Al2 Hg1 Mg1 Se8 Tb2 in P-1 by ML-DFT-r2SCAN (remark: 4f levels left out) → r2SCAN gap without the coupling 1.64 eV
As1 Au1 La1 O3 in Cmcm by ML-DFT-r2SCAN → r2SCAN gap without the coupling 1.15 eV
Bi1 Hf9 K1 Rb12 Te26 in Aea2 by ML-DFT-r2SCAN → r2SCAN gap without the coupling 1.29 eV
C7H10AuClN2O4 in P-1 by ML-DFT-r2SCAN → r2SCAN gap without the coupling 3.49 eV
At3 Rb1 Sr1 in C2/m by ML-DFT-r2SCAN → r2SCAN gap without the coupling 3.58 eV
Cl13 P1 Re2 in I212121 by ML-DFT-r2SCAN → r2SCAN gap without the coupling 1.51 eV
Ag1 In1 O4 Sr2 in P4/mmm by ML-DFT-r2SCAN → r2SCAN gap without the coupling 1.39 eV
C16H11FOS in P-1 by ML-DFT-r2SCAN → r2SCAN gap without the coupling 2.78 eV
Cs1 N2 S1 Ta1 in R-3 by ML-DFT-r2SCAN → r2SCAN gap without the coupling 2.36 eV
C22H22CoN4O6 in P-1 by ML-DFT-r2SCAN → r2SCAN gap without the coupling 1.67 eV
Ni7H11BrN2OS in C2 by ML-DFT-r2SCAN → r2SCAN gap without the coupling 0.68 eV
Br6 Cs1 Ge1 Y1 in P312 by ML-DFT-r2SCAN → r2SCAN gap without the coupling 3.88 eV
Na4SiSb8IrS15 in P-1 by ML-DFT-r2SCAN → r2SCAN gap without the coupling 0.91 eV
Ag4 S9 Se3 Sr4 Y4 in Cmcm by ML-DFT-r2SCAN → r2SCAN gap without the coupling 1.82 eV
Ag2 Cl6 Cs1 In1 in R3 by ML-DFT-r2SCAN → r2SCAN gap without the coupling 2.16 eV
Ba5 S7 in P-1 by ML-DFT-r2SCAN → r2SCAN gap without the coupling 2.14 eV
I4 Li1 O12 Sc1 in P-1 by ML-DFT-r2SCAN → r2SCAN gap without the coupling 3.95 eV
Ac8 Al7 In1 O24 in Pm-3m by ML-DFT-r2SCAN → r2SCAN gap without the coupling 4.41 eV
Al2SbP in P-4m2 by ML-DFT-r2SCAN → r2SCAN gap without the coupling 0.81 eV
C1 Sr1 in P-1 by ML-DFT-r2SCAN → r2SCAN gap without the coupling 0.41 eV
SbAsP2O10 in P4mm by ML-DFT-r2SCAN → r2SCAN gap without the coupling 2.35 eV
Ca2 F3 S1 Sb1 Sr2 in P63/mmc by ML-DFT-r2SCAN → r2SCAN gap without the coupling 1.82 eV
Bi2 Co1 Ga1 O8 Si1 in P-3m1 by ML-DFT-r2SCAN → r2SCAN gap without the coupling 1.42 eV
CaSnF6 in P-1 by ML-DFT-r2SCAN → r2SCAN gap without the coupling 6.40 eV
Be2 Ge1 P4 Sn1 in I-4 by ML-DFT-r2SCAN → r2SCAN gap without the coupling 1.06 eV
C15H18Cl2O3 in P-1 by ML-DFT-r2SCAN → r2SCAN gap without the coupling 3.78 eV
Ag3 Br8 Cl4 In3 in Cm by ML-DFT-r2SCAN → r2SCAN gap without the coupling 1.77 eV
Ba2 F9 K1 Zn2 in R3m by ML-DFT-r2SCAN → r2SCAN gap without the coupling 5.79 eV
C28H40N2 in P-1 by ML-DFT-r2SCAN → r2SCAN gap without the coupling 3.30 eV
CdAlPS in R3m by ML-DFT-r2SCAN → r2SCAN gap without the coupling 2.30 eV
Ge1 Se4 Si1 in P21 by ML-DFT-r2SCAN → r2SCAN gap without the coupling 1.83 eV
C12H6O2Se2 in P21/c by ML-DFT-r2SCAN → r2SCAN gap without the coupling 1.94 eV